Estimates for ideal, clean interfaces

According to ML-predicted r2SCAN+rVV10, cubic TiRu(100)/tetragonal Sr2TiO4(001) (remark: this method failed a lab check: work of separation) has a work of separation of 1.51 J/m2.
At the ML-predicted r2SCAN+rVV10 level, trigonal Zr5Te6(10-10)/orthorhombic Mo2C(101) shows a work of separation of 2.7 J/m2.
At the ML-predicted r2SCAN+rVV10 level, orthorhombic Co2Si(100)/orthorhombic IrGe(011) shows a work of separation of 3.56 J/m2.
According to ML-predicted r2SCAN+rVV10, cubic CoGa(110)/L10 NbIr(110) has a work of separation of 4.5 J/m2.
At the ML-predicted r2SCAN+rVV10 level, tetragonal Ti5Se4(110)/body-centered tetragonal In(110) shows a work of separation of 0.98 J/m2.
According to ML-predicted r2SCAN+rVV10, Fm-3m K2Te(110) on F-43m CdS(110) has a work of separation of 0.61 J/m2.
According to ML-predicted r2SCAN+rVV10, V-terminated V2AlC(0001) with a NiAl(110) overlayer (remark: this method has passed no lab check, and failed one on pairs that react) has a work of separation of 4.42 J/m2.
According to ML-predicted r2SCAN+rVV10, tetragonal CoPt(001)/tetragonal MnAl(001) has a work of separation of 4.96 J/m2.
At the ML-predicted r2SCAN+rVV10 level, anti-ThCr2Si2-type La2BiO2(101)/trigonal SrZn2P2(0001) (remark: this method failed a lab check: work of separation) shows a work of separation of 0.93 J/m2.
At the ML-predicted r2SCAN+rVV10 level, ZrSiO4(100) with a Be(0001) overlayer (remark: this method failed a lab check: a work of adhesion's change between two substrates) shows a work of separation of 0.82 J/m2.
According to ML-predicted r2SCAN+rVV10, cubic Ca(111)/hexagonal NbSi2(10-10) has a work of separation of 2.41 J/m2.
According to ML-predicted r2SCAN+rVV10, P4/mmm CoPt(100) on P4/mcc NbTe4(100) has a work of separation of 1.85 J/m2.
At the ML-predicted r2SCAN+rVV10 level, δ-NbN(100)/γ-AgI(110) (remark: this method failed a lab check: work of separation) shows a work of separation of 0.57 J/m2.
At the ML-predicted r2SCAN+rVV10 level, cubic K2SiF6(111)/hexagonal AlN(11-20) shows a work of separation of 0.45 J/m2.
According to ML-predicted r2SCAN+rVV10, cubic AlAs(110)/rhombohedral Cs2O(10-14) has a work of separation of 0.46 J/m2.
At the ML-predicted r2SCAN+rVV10 level, hexagonal InGaO3(0001)/orthorhombic Ag2SeO4(001) shows a work of separation of 1.05 J/m2.